Machine-learning estimates, not calculations

surrogate DFT (r2SCAN) run on BeO (P63mc), F migration by the vacancy mechanism, wurtzite, on O's site, paired with a vacancy of O, charge +1 finished: migration barrier = 4.65 eV
ML-hybrid DFT (HSE06) run on SiC (P63mc), W migration by the interstitial mechanism, 4H, charge +4 finished: migration barrier = 2.2 eV